Surrogate-model predictions

monoclinic HfO2 [P21/c], complex of B at a Hf site and Mo replacing a Hf atom by surrogate HSE06 -> binding energy associated with B_Hf(0) + Mo_Hf(+2) → B_Hf–Mo_Hf(+2) 0.6 eV
α-Al2O3, nearest-neighbor pair of silicon on the oxygen site and substitutional nitrogen on the oxygen sublattice by ML-predicted HSE06 -> association energy for N_O(0) + Si_O(+3) → N_O–Si_O(+3) 3.68 eV
diamond cubic Si [Fd-3m], Ag substituting for Si with N at an interstitial site as its nearest neighbour by ML-estimated HSE06 -> binding energy (positive if they attract) (between neutral defects) 1.45 eV
wurtzite AlN [P63mc], substitutional As on the N site and a single Si atom replacing Al on neighbouring sites by ML-HSE06 -> defect-pair binding energy for As_N(+1) + Si_Al(+1) → As_N–Si_Al(+2) -0.31 eV